| Formula | Functional | Remark | Formation energy E$_f$ [eV per atom] |
|---|---|---|---|
| amorphous Ta71La21As8 oxide | ML-r2SCAN+rVV10 | a learned potential made the glass | -3.09 |
| amorphous Fe75Co16Ta9 | ML-r2SCAN meta-GGA | a learned potential made the glass | 0.10 |
| Ni$_{48}$Si$_{52}$ glass | ML-r2SCAN meta-GGA | a learned potential made the glass | -0.22 |
| amorphous N67H26B7 at 2.536 g/cm³ | ML-r2SCAN+rVV10 | a learned potential made the glass | 0.01 |
| (In$_2$O$_3$)$_{0.299}$(SnO$_2$)$_{0.325}$(HfO$_2$)$_{0.234}$(ZnO)$_{0.143}$ glass | ML-r2SCAN+rVV10 | a learned potential made the glass | -2.15 |
| Hf$_{14}$Si$_{25}$Te$_{31}$S$_{30}$ glass | ML-r2SCAN+rVV10 | a learned potential made the glass | -0.49 |
| amorphous Zn36Ge29Si25Ga10 oxide | ML-r2SCAN+rVV10 | a learned potential made the glass | -2.06 |
| glassy Fe$_{36}$Al$_{35}$Ca$_{15}$P$_{14}$ | ML-r2SCAN meta-GGA | a learned potential made the glass | -0.24 |
| amorphous As20Si24Te56 | ML-r2SCAN+rVV10 | a learned potential made the glass | 0.05 |
| (Al$_2$O$_3$)$_{0.32}$(Nb$_2$O$_5$)$_{0.242}$(HfO$_2$)$_{0.438}$ glass | ML-r2SCAN+rVV10 | a learned potential made the glass | -3.23 |
| Ge$_{41}$Si$_{36}$Se$_{23}$ glass | ML-r2SCAN+rVV10 | a learned potential made the glass | 0.02 |
| Si$_{0.61}$La$_{0.22}$Y$_{0.17}$O$_{0.775}$N$_{0.687}$ glass | ML-r2SCAN+rVV10 | a learned potential made the glass | -2.40 |
| glassy Fe$_{75}$Ta$_{12}$B$_{13}$ | ML-r2SCAN meta-GGA | a learned potential made the glass | 0.07 |
| In$_5$Sn$_4$Te$_{91}$ glass | ML-r2SCAN+rVV10 | a learned potential made the glass | 0.05 |
| (Al$_2$O$_3$)$_{0.29}$(TiO$_2$)$_{0.49}$(SiO$_2$)$_{0.219}$ glass | ML-r2SCAN+rVV10 | a learned potential made the glass | -3.19 |
| Zn$_{34}$H$_{66}$ glass (ρ = 1.771 g/cm³) | ML-r2SCAN+rVV10 | a learned potential made the glass | -0.02 |